Surrogate-model predictions

## 4H-SiC in P63mc, As on Si's site next to interstitial Mn
estimated HSE06 results
binding energy (positive if they attract) (As_Si(+1) + Mn_i(+1) → As_Si–Mn_i(+2)): -0.39 eV

## zircon-type ZrSiO4, Li_Si–Cl_O center
surrogate HSE06 results
remark: shallow levels aren't counted
transition level above valence band (+3/+2): 0.34 eV

## β-Ga2O3 in C2/m, Al on Ga's site next to B on Ga's site
ML-predicted HSE06 results
remark: shallow levels aren't counted
transition level above valence band (+1/0): 0.62 eV

## iridium, Ir-vacancy-assisted migration of Ir-site Cr
ML-r2SCAN results
migration barrier: 2.34 eV